A fitted model's guesses (not first-principles results).

| formula | space group | theory | result |
|---|---|---|---|
| tetragonal Ba2AlGa3O7F2 | P4/nmm | ML-DFT-r2SCAN | hole mass 2.25 m_e |
| monoclinic CsTaO2F2 | P21/m | ML-DFT-r2SCAN | hole mass 4.0 m_e |
| monoclinic Zr6BiSb7Pt8 | C2/c | ML-DFT-r2SCAN | hole mass 0.92 m_e |
| triclinic B15H21ClO2 | P-1 | ML-r2SCAN+rVV10 | hole mass 17.5 m_e |
| rhombohedral LuMg2SbO6 | R-3 | ML-DFT-r2SCAN | hole mass 2.83 m_e |
| MoOF3 | Cm | ML-r2SCAN+U+rVV10 | hole mass 4.2 m_e |
| monoclinic Sr4ZnFe3Si8O24 | P2 | ML-r2SCAN+U | hole mass 39 m_e |
| orthorhombic RbMnO4 (rubidium permanganate) | Pnma | ML-DFT-r2SCAN | hole mass 8.8 m_e |
| HoB3O6 | R-3 | ML-r2SCAN+rVV10 | hole mass 3.3 m_e |
| hexagonal LaF3 (lanthanum fluoride) | P63/mmc | ML-DFT-r2SCAN | hole mass 2.73 m_e |
| monoclinic C6F7NO2S | Pc | ML-r2SCAN+rVV10 | hole mass 9.7 m_e |
| monoclinic LuZrF7 | P21 | ML-DFT-r2SCAN | hole mass 20.8 m_e |
| orthorhombic NaTi2F9 | Pnma | ML-DFT-r2SCAN | hole mass 14.0 m_e |
| monoclinic C2H3CdCl2N3S | P21/c | ML-r2SCAN+rVV10 | hole mass 6.3 m_e |
| monoclinic MnSnF4 | C2 | ML-r2SCAN+U | hole mass 4.3 m_e |
| tetragonal Sr5SeS4 | I4/mmm | ML-DFT-r2SCAN | hole mass 0.93 m_e |
| triclinic Ba3Ca3Cd3Cl2O6F4 | P-1 | ML-DFT-r2SCAN | hole mass 3.00 m_e |
| Sr3Cr2WO9 | P-3m1 | ML-DFT-r2SCAN | hole mass 4.7 m_e |
| hexagonal Pb5(AsS4)3Cl | P63/m | ML-DFT-r2SCAN | hole mass 1.59 m_e |
| monoclinic CuZn3F8 | Cm | ML-DFT-r2SCAN | hole mass 9.7 m_e |
| monoclinic Cu2CdGeSe2S2 | C2 | ML-HSE06 with spin-orbit coupling where it matters, averaged at 300 K, over all directions | mean hole mass in HSE06 0.75 mₑ |
| tetragonal CsGd(SO4)2 (cesium gadolinium sulfate) | I-42d | ML-DFT-r2SCAN | hole mass 10.4 m_e |
| trigonal InGaTeO6 | P312 | ML-r2SCAN+rVV10, averaged at 300 K | mean hole mass 4.9 mₑ |
| orthorhombic Na2Ti2Si2O9 | Ccc2 | ML-DFT-r2SCAN | hole mass 4.4 m_e |